According to ML-DFT-r2SCAN, LaPdSbO6 (P-31c) has a vibrational free energy (200 K) of 57 meV/atom.
At the ML-DFT-r2SCAN level, Y3ScO6 (R-3) shows a vibrational free energy (200 K) of 53 meV/atom.
At the ML-r2SCAN+rVV10 level, Cs2In2Br3ClF4 (Pbam) shows a vibrational free energy (200 K) of -4 meV/atom.
According to ML-DFT-r2SCAN, Sr2(NO3)(OH)3 (P-62m) has a vibrational free energy (200 K) of 118 meV/atom.
At the ML-DFT-r2SCAN level, CuZn2MnTe4 (I-42m) shows a vibrational free energy (200 K) of -12 meV/atom.
According to ML-r2SCAN+rVV10, NiBSe3 (C2/m) has a vibrational free energy (200 K) of 34 meV/atom.
According to ML-r2SCAN+U, SrMg(SO4)2 (P-1) has a vibrational free energy (200 K) of 81 meV/atom.
According to ML-DFT-r2SCAN, FeBThS3 (Cmcm) has a vibrational free energy (200 K) of 30 meV/atom.